To the reader: each result here is what a machine-learned model estimates the named functional would give, not a calculation or measurement. Some random noise has been added.

Entry for the aluminum(001)/molybdenum disilicide (001) interface with 13.0 atoms/nm² of phosphorus (remark: not checked against measurements): estimated r²SCAN work of separation = about 0.98 J m-2.
The estimated r²SCAN value of the work of adhesion (energy per area to part the interface into relaxed surfaces, leaving the impurity where the energy is lower) for the tungsten(110)-on-niobium carbide (110) interface carrying oxygen at 7.1 atoms per nm² (remark: not checked against measurements) is 2.2 J m-2.
With exchange and correlation described by estimated r²SCAN, the relaxed separation energy per unit area for indium(101)/hafnium silicate (101) with carbon at a coverage of 2/3 ML between film and substrate (remark: not checked against measurements) is 0.6 J m-2.
With estimated r2SCAN+rVV10, the interfacial work of separation (both surfaces relaxed, impurity retained by the one that binds it more strongly) for the nickel monoaluminide (110)/pentamolybdenum trisilicide (101) junction incorporating manganese at 14.4 atoms per nm² (remark: this method has passed no lab check, and failed one on pairs that react) is about 4.2 J m-2.
The estimated r²SCAN result for the relaxed adhesion energy (work per area to split the interface, minimized over which surface keeps the impurity) of gold(001) on palladium silicide (0001) with 3.7 atoms of chromium per square nanometre between them (remark: not checked against measurements) is 1.9 J m-2.
Density functional theory with estimated r²SCAN puts the work of separation (relaxed separated slabs minus the joined interface, per unit area, with the impurity on its preferred side) for tantalum hemicarbide (01-12) covered first with magnesium at 8.8 atoms per nm² and then with zinc(0001) (remark: not checked against measurements) at 1.64 J m-2.
If estimated r2SCAN+rVV10 is used for the silver(001)/tetragonal zirconia-type zirconia(101) stack with an amount of carbon equivalent to 0.93 ML between the layers (remark: this method failed a lab check: a work of adhesion's change between two substrates), the resulting relaxed separation energy per unit area is about 0.7 J m-2.
The predicted relaxed separation energy per unit area for thallium(0001) in contact with disilicon dinitride oxide (110) across an interface containing boron at an areal density of 5.9 nm^-2 (remark: not checked against measurements), using estimated r²SCAN, is about 0.8 J m-2.
